Predictions of a model fitted to DFT for materials that may not exist:

When B on Ge's site in CaGeSiO5 in C2/c is calculated with ML-hybrid DFT (HSE06) (remark: further charges may be stable), the ε(0/1-) − Ev is 1.4 eV.
We ran ML-DFT (r2SCAN) on Al2SiO4(OH)2 in C2/c and found that its clamped-ion dielectric permittivity ε(∞) is 2.7.
When rhodium(III) bromide in R-3c is calculated with ML-DFT (r2SCAN), the effective mass (holes) is 2.4 m_0.
We ran an ML model of a dielectric-dependent hybrid + SOC on a β-AlIn0.5Ga0.5O3/β-Al1.5In0.25Ga0.25O3 heterostructure, (−201) orientation, at the in-plane lattice constant of β-Ga2O3 (remark: this method failed a lab check) and found that its valence band step from the second layer to the first layer is 0.4 eV.
When boron phosphide in F-43m is calculated with ML-DFT (r2SCAN), the static dielectric constant is 9.
When the (101) Fe3Co2Pd3 surface in I-42m is calculated with ML-DFT (r2SCAN), the workfunction is 4.4 eV.
We ran ML-r2SCAN+rVV10 with HSE06 band edges on tetragonal BiOF(001) on top of trigonal SiO2(10-10) and found that its valence band step from the substrate to the film is 1.1 eV.
We ran ML-r2SCAN+rVV10 with HSE06 band edges on the interface between K(110) and Sr-terminated SrSnO3(010) and found that its Schottky barrier Φn is 0.0 eV.
When amorphous Ge0.75Al0.25OxNy (N/(N+O) = 0.4) is calculated with ML-DFT (r2SCAN) (remark: a learned potential made the glass), the formation energy is -1.7 eV per atom.
We ran ML-r2SCAN with hybrid band edges on a-Al0.6Ti0.4O1.7 on 4H-SiC (remark: a learned potential made the glass; this method failed a lab check) and found that its conduction band step from the semiconductor to the insulator is 0.1 eV.
When Si on N's site in SrThN2 in R-3m is calculated with ML-r2SCAN with HSE06 band edges (remark: further charges may be stable), the ε(1+/0) − Ev is 1.0 eV.
When amorphous Ge5Sn4Te91 is calculated with ML-r2SCAN+rVV10 (remark: a learned potential made the glass), the ρ is 5.8 g/cm³.
We ran ML-HSE06+D3 on (GdO)(PF6) in P1 and found that its estimated bandgap energy is 8.1 eV.
When the interface between TiN(001) and polar orthorhombic hafnia-type ZrO2(100) is calculated with ML-r2SCAN+rVV10 (remark: this method failed a lab check), the work of separation is 1.6 J m-2.
We ran ML-DD-RSH-CAM on O_i in Y6SO12 in R-3 (remark: further charges may be stable) and found that its ε(1+/0) − Ev is 1.7 eV.
When a β-Al1.25In0.5Ga0.25O3/β-Al0.75In0.5Ga0.75O3 heterostructure, (010) orientation, at the in-plane lattice constant of β-Ga2O3 is calculated with an ML model of a dielectric-dependent hybrid + SOC (remark: this method failed a lab check), the valence band step from the second layer to the first layer is -0.2 eV.
When PaMgCSb in R3 is calculated with ML-DFT (r2SCAN), the shear elastic modulus is 38 GPa.
When RuAl2 in P6222 (temperature: 300) is calculated with ML-DFT (r2SCAN), the isotopically pure average lattice thermal conductivity at 300 K (r2SCAN, BTE) is 14 W/m·K.
We ran ML-DFT (r2SCAN) on Nb7Si6Ge2Pd6 in P-1 and found that its ρ(300 K) is 78 μΩ cm.
When a dilute S impurity in omega-phase titanium is calculated with ML-DFT (r2SCAN), the dissolution energy from the elemental solute is -1.5 eV.
We ran ML-DFT (r2SCAN) on La2Sc3Te20 in C2/m and found that its ρ(300 K) is 90 μΩ cm.
When AgY4O6F in C2 is calculated with ML-DFT (r2SCAN), the clamped-ion dielectric permittivity ε(∞) is 3.9.
When Ni4SC2As in P-6m2 is calculated with ML-DFT (r2SCAN), the ΔHf is 0.0 eV per atom.
When a K0.5Ag0.5TaO3/KNbO3 heterostructure, (001) orientation, at the in-plane lattice constant of Ca0.5Pb0.5Sn0.5Ti0.5O3 is calculated with an ML model of a dielectric-dependent hybrid + SOC (remark: this method failed a lab check), the conduction band step from the first layer to the second layer is -0.8 eV.